Formula	Symmetry	System	Functional	Remark	Result
Tl<sub>3</sub>V<sub>2</sub>Cr<sub>4</sub>Se<sub>12</sub>	C2	-	ML-r²SCAN+rVV10	-	predicted band gap 0.00 eV
Co(0001) on Li3PO4(110) (lithiophosphate structure)	-	-	ML-r²SCAN+rVV10	this method failed a lab check	work of separation 0.58 J/m²
AgHg<sub>2</sub>FeS<sub>4</sub>	Pmn2<sub>1</sub>	(110)-oriented surface	ML-DFT (r2SCAN)	-	ionization energy 5.83 eV
Al<sub>2</sub>CO<sub>5</sub>	C2/c	temperature: 300	ML-DFT (r2SCAN)	-	mean lattice thermal conductivity with one isotope of each element at 300 K by the Boltzmann equation in r2SCAN 19.3 W/(m K)
Sr5Nb5O17	Pnnm	Nb and Sr on each other's sites, charge: 0	ML-DFT (r2SCAN)	-	energy to exchange two nearby atoms 3.70 eV
Mn3Te2S	Cc	-	ML-hybrid DFT (HSE06)	-	electronic permittivity 6.16
bilayer NiC4N2H8S4	-	-	ML-r²SCAN+rVV10	this method failed a lab check	work of separation 0.265 J/m²
Ca<sub>2</sub>NiSnRh	C2/m	-	ML-DFT (r2SCAN)	-	predicted band gap 0.00 eV
1L MoSi<sub>2</sub>N<sub>4</sub> on a RuO<sub>2</sub>(110) electrode	-	-	ML-r²SCAN+rVV10 with HSE06 band edges	this method failed a lab check	electron barrier 1.49 eV
cyclotriborazane (B<sub>3</sub>N<sub>3</sub>H<sub>12</sub>)	-	(100)-oriented surface	ML-DFT (r2SCAN)	-	ionization energy 6.68 eV
Os<sub>3</sub>Ir gate electrode on ZrO<sub>2</sub>	-	-	ML-DFT (r2SCAN)	a learned potential made the glass; this method failed a lab check	effective work function 4.55 eV
Zr<sub>4</sub>AgSe<sub>2</sub>	I4/mmm	(114)-oriented surface	ML-DFT (r2SCAN)	-	surface energy 1.08 J/m2